# Estimates from a network trained on simulations for real and hypothetical materials (not calculations)

Within ML-DFT-r2SCAN, Y$_{4}$IrGa intermetallic (P4/mmm, #123) is found to have a plasma frequency of 2.74 eV.
The (100) surface of Ca$_{2}$YInTe$_{5}$ (calcium yttrium indium telluride) (Cmc2$_{1}$, #36) (from the bulk band edges) was studied in ML-r2SCAN+rVV10, where its ionization energy equals 5.18 eV.
Within ML-r2SCAN+rVV10, Cs2Se2S (Cmc21) is found to have a hole mass of 3.3 m_e.
Within ML-r2SCAN+rVV10, MgO(100) [Fm-3m] on a Hf(10-11) [P6$_{3}$/mmc] substrate, coincidence cell 4 (remark: this method failed a lab check) is found to have a work of separation of 1.55 J/m².